ML estimates

## Ir(111) on ZrO2-ended BaZrO3(001) (cubic perovskite structure)
ML-r2SCAN+rVV10 results
remark: this method failed a lab check
work of adhesion (at most twice the metal's surface energy): 1.40 J/m²